Surrogate-model predictions

Q: What does ML-r2SCAN+rVV10 give for cubic NbO(100) covered by cubic TiIr₃(110)?
A: The work of separation is 4.86 J/m².

Q: What does ML-r2SCAN+rVV10 give for P-31m Li2ZrF6(10-10) on P42/mmc PtS(110)?
A: The work of separation is 0.29 J/m².

Task: estimate the ML-r2SCAN+rVV10 result for AlB2-type ThNi₂(0001) covered by cubic FeNi₃(100).
Answer: work of separation 4.48 J/m²

Task: estimate the ML-r2SCAN+rVV10 result for orthorhombic Zn₂SnO₄(001) [spinel (100)] covered by cubic Laves phase NdMg₂(100) (remark: this method failed a lab check: work of separation).
Answer: work of separation 2.95 J/m²

Task: estimate the ML-r2SCAN+rVV10 result for tetragonal CuAl₂(211) covered by cubic Sc₃InN(110).
Answer: work of separation 2.3 J/m²

Q: What does ML-r2SCAN+rVV10 give for hexagonal Mo₂GaC(101̄0) covered by cubic MgPd(110)?
A: The work of separation is 1.86 J/m².

Q: What does ML-r2SCAN+rVV10 give for the W(110)–Sn-terminated Zr₂SnC(0001) interface (remark: this method has passed no lab check, and failed one on pairs that react)?
A: The work of separation is 3.55 J/m².

Q: What does ML-r2SCAN+rVV10 give for MgCu2-type NdPt₂(111) covered by CsCl-type YbPd(110)?
A: The work of separation is 2.68 J/m².